# Values estimated by a neural network for materials that may not exist (not calculations)

We ran an ML model of a dielectric-dependent hybrid with spin–orbit coupling on β-LuGaO3/β-Ga2O3 on β-Al0.5Ga1.5O3(010) (remark: this method failed a lab check) and found that its valence band offset Ev(β-LuGaO3) − Ev(β-Ga2O3) is 0.4 eV. When the YGaO3/YIn0.75Sc0.25O3 interface, coherently strained to (001)-oriented Sr0.5Pb0.5Zr0.5Hf0.5O3 is calculated with an ML model of a dielectric-dependent hybrid with spin–orbit coupling (remark: this method failed a lab check), the valence band offset Ev(YGaO3) − Ev(YSc0.25In0.75O3) is 0.0 eV. We ran an ML model of a dielectric-dependent hybrid with spin–orbit coupling on the β-Ga1.75Al0.25O3/β-Ga2O3 interface, coherently strained to (001)-oriented β-Al1.25In0.5Ga0.25O3 (remark: this method failed a lab check) and found that its valence band offset Ev(β-Al0.25Ga1.75O3) − Ev(β-Ga2O3) is 0.0 eV. We ran an ML model of a dielectric-dependent hybrid with spin–orbit coupling on the β-Ga1.75In0.25O3/β-Ga0.5Al1.5O3 interface, coherently strained to (010)-oriented β-In0.25Ga1.75O3 (remark: this method failed a lab check) and found that its valence band offset Ev(β-In0.25Ga1.75O3) − Ev(β-Al1.5Ga0.5O3) is 0.1 eV.